Properties predicted by machine learning for known or invented materials

ML-r²SCAN run on film of crystalline Cu on a-ZrO2 (remark: a learned potential made the glass) finished: unrelaxed work of separation = 0.84 J/m²
ML-r2SCAN+rVV10 with HSE06 band edges run on orthorhombic YGe(010) deposited on cubic PbS(110) (remark: this method failed a lab check) finished: electron barrier = -0.33 eV
ML-r²SCAN run on Lu6SeO5 (C2/m) finished: bulk modulus = 143 GPa
ML-r²SCAN run on NaSrAlWO6 (F-43m), (210) surface finished: ionization potential = 5.58 eV
ML-r²SCAN run on Ca2Ni5B4 (C2/m) finished: formation energy = -0.36 eV per atom
ML-r²SCAN run on Zn3AgSn2Au3 (P-62c), (10-10) surface finished: work function = 4.40 eV
ML-r2SCAN with hybrid band edges run on a-Sm2O3/GaAs heterojunction (remark: a learned potential made the glass; this method failed a lab check; 4f levels left out) finished: electron barrier = 1.56 eV
ML-r2SCAN+rVV10 run on non-crystalline (Al2O3)0.418(TiO2)0.426(CaO)0.156 (remark: a learned potential made the glass) finished: Young's modulus = 129 GPa